These calculated values have been blurred a little, so none is exact.

If approximate r2SCAN+rVV10 with HSE06 band edges is used for Bi<sub>2</sub>Te<sub>2</sub>Se/MoS<sub>2</sub> bilayer (remark: this method failed a lab check: barrier for holes), the resulting VBO (bottom layer relative to the top layer) is -0.5 eV.
Checked the approximate r2SCAN+rVV10 with HSE06 band edges VBO (bottom layer relative to the top layer) for ZrSeS on PtTe2 (remark: unreliable, as it has next to no gap; this method failed a lab check: barrier for holes) and got about 1.9 eV.
In approximate r2SCAN+rVV10 with HSE06 band edges, the VBO (bottom layer relative to the top layer) associated with WSeS/phosphorene bilayer (remark: this method failed a lab check: barrier for holes) is about 0.87 eV.
Turning to PtTe<sub>2</sub>/PtSeS bilayer (remark: unreliable, as it has next to no gap; this method failed a lab check: barrier for holes), the approximate r2SCAN+rVV10 with HSE06 band edges VBO (bottom layer relative to the top layer) amounts to about -1.46 eV.
Q: What is the approximate r2SCAN+rVV10 with HSE06 band edges VBO (bottom layer relative to the top layer) for PtSe<sub>2</sub>/SnSb<sub>2</sub>Te<sub>4</sub> bilayer (remark: this method failed a lab check: barrier for holes)? A: 0.13 eV.
In this work, the VBO (bottom layer relative to the top layer) for PtSeTe on Mo0.25W0.75S2 (remark: this method failed a lab check: barrier for holes) at the approximate r2SCAN+rVV10 with HSE06 band edges level is -0.32 eV.
Using approximate r2SCAN+rVV10 with HSE06 band edges, we find that the VBO (bottom layer relative to the top layer) for ZrSe<sub>3</sub>/GaS bilayer (remark: this method failed a lab check: barrier for holes) is -1.25 eV.
With the approximate r2SCAN+rVV10 with HSE06 band edges functional, the VBO (bottom layer relative to the top layer) for WSTe/PtSTe bilayer (remark: this method failed a lab check: barrier for holes) works out to -0.32 eV.
